Properties predicted by machine learning:

Task: estimate the ML-r²SCAN+rVV10 result for Zr15.4Ti12.4Ge9.7O37.5N25 glass (remark: a learned potential made the glass).
Answer: density 4.9 g/cm³

Q: What does ML-r²SCAN give for Al/Mg-doped SiO2 glass (10 cation % Al and 8 cation % Mg) (remark: a learned potential made the glass)?
A: The predicted gap with tail states is 4.8 eV.

Task: estimate the ML-r²SCAN+rVV10 with HSE06 band edges result for monolayer InSe on PdBi2 (remark: this method failed a lab check).
Answer: electron barrier 0.1 eV

Q: What does ML-r²SCAN give for cubic Ru3Ir20B6 (ruthenium iridium boride) (Fm-3m)?
A: The shear modulus is 146 GPa.